ML-HSE06 hybrid DFT gives the (010) surface of hübnerite (manganese(II) tungstate) (from the bulk band edges) an E_vac − E_VBM of 6.51 eV.

ML-r2SCAN+U predicts that the (100) surface of samarium orthoferrite [Pnma] (from the bulk band edges) (remark: 4f levels left out) has an E_vac − E_VBM of 6.21 eV.

ML-HSE06 hybrid DFT gives the (11-20) surface of Mn5MgO7F [R3m] (from the bulk band edges) an E_vac − E_VBM of 5.28 eV.

ML-HSE06 hybrid DFT gives the (10-12) surface of BiNbTeO6 [P-31c] (from the bulk band edges) an E_vac − E_VBM of 6.06 eV.